Surrogate-model predictions for materials that may not exist

Q: What does ML-r2SCAN+rVV10 give for the (10-10) surface plane of Cs2AgYBr4H2 (P31c)?
A: The ionization potential is 5.44 eV.

Task: estimate the ML-r2SCAN result for intermetallic Zn8Ag11Au (P2/m) (remark: without LO-TO splitting).
Answer: highest phonon wavenumber at q = 0 (without LO–TO splitting) 202 cm-1

Q: What does ML-r2SCAN give for an isolated Pd solute atom in face-centered cubic gold?
A: The ΔH_sol (elemental solute reference) is -0.25 eV.

Q: What does ML-r2SCAN give for the (130) surface of TaSi5Mo6Pt6Au (Cmc21)?
A: The work function is 4.73 eV.

Q: What does ML-r2SCAN and HSE06 give for KMn3FeMo2O14 (I4/mmm)?
A: The total (electronic + ionic) dielectric constant is 17.4.

Q: What does ML-r2SCAN give for the bismuth copper sulfide BiCuS2 (P2_1/c)?
A: The ion-clamped dielectric constant (r²SCAN) is 13.2.

Task: estimate the ML-r2SCAN result for Rb2BeP2O7 (P2_1/c) (remark: without LO-TO splitting).
Answer: highest phonon wavenumber at q = 0 (without LO–TO splitting) 1241 cm-1

Task: estimate the ML-r2SCAN result for an isolated Cu solute atom in α-wolfram.
Answer: ΔH_sol (elemental solute reference) 1.63 eV